Rough figures, taken from calculations and perturbed at random

With approximate HSE06, we obtain for Mg on the Ga sublattice as a nearest neighbour of Sc occupying one Ga site in wurtzite GaN (P63mc) a binding energy (Fermi level at the valence band's top) of -0.02 eV.

Calculations on S substituting for As directly beside S at a site normally held by As in ZB GaAs with approximate HSE06 (remark: the host may rearrange around S_As–S_As(0)) yield a binding energy when E_F lies at the conduction band's bottom of 0.5 eV.

Calculations on the V_Ge-H_i pair in quartz-type GeO2 with approximate HSE06 (remark: v_Ge–H_i(-3) may not be converged; v_Ge–H_i can rearrange into a lower defect; v_Ge(-4) may not be converged; v_Ge can rearrange into a lower defect) yield a fixed-charge binding energy for v_Ge(-4) + H_i(+1) → v_Ge–H_i(-3) of 4.49 eV.

Calculations on a Si atom occupying a Hf site beside Mg substituting for Hf in Hf0.5Zr0.5O2 in hafnia's polar orthorhombic form, with Hf and Zr in alternate (001) planes with approximate HSE06 (remark: the host may rearrange around Mg_Hf–Si_Hf(0)) yield a 0/-2 ionization level above the VBM of 1.62 eV.

With approximate HSE06, we obtain for the nearest-neighbour configuration of P on the Te sublattice and Na on the Cd sublattice in zinc-blende CdTe an energy of the -1/-2 transition below the conduction band bottom of -0.11 eV.

Calculations on Al on Si's site next to N on O's site in zircon, ZrSiO4 with approximate HSE06 (remark: Al_Si–N_O(+4) has rearranged away from the named sites) yield a transition level above valence band (+4/+3) of 1.42 eV.

Calculations on C substituting for Si and a vacancy on the Si sublattice on neighbouring sites in zinc-blende SiGe (an ordered alloy) with approximate HSE06 (remark: C_Si–v_Si(-2) can rearrange into a lower defect; C_Si–v_Si(-3) can rearrange into a lower defect; C_Si–v_Si can rearrange into a lower defect; at or just beyond a band edge in HSE06) yield a distance of the -2/-3 level below the conduction band of 0.48 eV.

Calculations on the Ti_Si-C_i pair in 4H-SiC with approximate HSE06 yield a binding energy of the pair in charge state +2 of 0.55 eV.

Calculations on interstitially diffusing Na [+1] in ZnSe (zinc-blende) with approximate r2SCAN yield a migration barrier (in all three dimensions) of 1.17 eV.

Calculations on the F_O substitutional defect in the first coordination shell of substitutional Hf on the In site in crystalline InGaZnO4, with Ga and Zn ordered in rows with approximate HSE06 yield a Fermi-level-dependent binding energy at the conduction band's bottom of -0.35 eV.

Calculations on a nearest-neighbor pair of Mg in place of one Ga atom and C substituting for O in β-Ga2O3 with approximate HSE06 yield a binding energy for all-neutral constituents of 0.74 eV.

With approximate HSE06, we obtain for Si substituting for Ga and the In vacancy on neighbouring sites in CuAu-type InGaAs2 (an ordered alloy) (remark: Si_Ga–v_In(-1) can rearrange into a lower defect; Si_Ga–v_In(-2) can rearrange into a lower defect; Si_Ga–v_In can rearrange into a lower defect) a transition level above valence band (-1/-2) of 0.26 eV.

With approximate HSE06, we obtain for a complex of Mg replacing a Hf atom and substitutional Nb on the Hf sublattice in baddeleyite-type HfO2 a ε(-1/-2) above the valence band maximum of 4.54 eV.

Calculations on the Zn_Si substitutional defect as a nearest neighbour of substitutional Zn on the Si site in diamond cubic Si with approximate HSE06 yield a 0/-1 level, VBM-referenced of 0.22 eV.

With approximate HSE06, we obtain for N on the O sublattice next to substitutional Sr on the Zr site in monoclinic ZrO2 a reaction energy gain for N_O(+4) + Sr_Zr(-1) → N_O–Sr_Zr(+3) of 2.26 eV.

Calculations on a N_O substitution beside Hf at an Y site in bixbyite Y2O3 with approximate HSE06 yield a binding energy (positive if they attract) (Hf_Y(0) + N_O(-1) → Hf_Y–N_O(-1)) of 0.46 eV.